Machine-learning estimates for possibly hypothetical materials.

ML-r²SCAN gives the U_Ta + Ta_U antisite pair in O4 Ta1 U1 in No. 2 (charge: 0) an energy to exchange two nearby atoms of 2.41 eV.

ML-r²SCAN gives the Ru_Si + Si_Ru antisite pair in Ca3 Ru1 Si3 in No. 12 (charge: 0) an energy to exchange two nearby atoms of 1.96 eV.